Calculated results with some random noise added

According to approximate HSE06, boron on the aluminum site next to hafnium on the aluminum site in wurtzite AlN has a thermodynamic charge transition level (+2/+1) from the valence band of 0.29 eV.
According to approximate r2SCAN, Pt in interstitial configuration in the 0 charge state in Si (Fd-3m) (diamond-cubic) has an energy barrier for diffusion (excluding formation) (in all three dimensions) of 0.23 eV.